Values estimated by a neural network for materials that may not exist (not calculations).

Crystal & Space group & Functional & Remark & Result \\
\hline
amorphous As27Ca40Te33 & - & ML-r2SCAN+rVV10 & a learned potential made the glass & formation energy per atom -0.95 eV/atom \\
CdAs & P-62m & ML-r2SCAN meta-GGA & - & static dielectric constant ε$_{0}$ 22.3 \\
In$_{0.875}$Al$_{0.125}$As–CdS$_{0.375}$Se$_{0.5}$Te$_{0.125}$ heterointerface (substrate: GaSb(001)) & - & ML-HSE06+SOC & this method failed a lab check & VBM of the first layer relative to the second layer 0.68 eV \\
amorphous Sb3Ge62S35 & - & ML-r2SCAN with HSE06's shift & a learned potential made the glass; this method failed a lab check & estimated E$_{g}$ (Tauc) 0.55 eV \\